monoclinic CaPrTi₂Fe₃O₉ in P2, No. 3 / ML-r²SCAN+U (remark: 4f levels left out) / estimated band gap: 1.28 eV
orthorhombic CsNaHgSe₂ (cesium sodium mercury selenide) in Cmme, No. 67, Ba on the Cs site (Ba_Cs) / ML-HSE (remark: further charges may be stable) / transition level ε(0/-) measured from the VBM: 2.50 eV
tetragonal CaAl₂Te₄ (calcium aluminum telluride) in P4/nbm, No. 125, Tm on the Ca site (Tm_Ca) / ML-HSE (remark: further charges may be stable; 4f levels left out) / transition level ε(+/0) measured from the VBM: 1.97 eV
monoclinic CuSiTe₂ in C2/m, No. 12, neutral Si monovacancy (V_Si), μ_Si at the Si-rich limit / ML-r²SCAN+rVV10 / formation energy E_f: 0.62 eV
Ag₃Ti on top of amorphous Al₂O₃ / ML-r²SCAN (remark: a learned potential made the glass; this method failed a lab check) / effective work function: 3.98 eV
Tl2SrGeCl6 in R3 / ML-r²SCAN+U / hole effective mass mh*: 2.36 m0
Cd3Ga2S6 in Fdd2 / ML-HSE / estimated band gap: 2.69 eV
interface between RuSb and Si(111), with Ge segregation / ML-r²SCAN / interfacial energy per unit area (γ_int): -0.04 J/m^2